* Mg3Zn2Se4S (space group Imm2): ML-r²SCAN+rVV10 formation energy per atom -1.24 eV per atom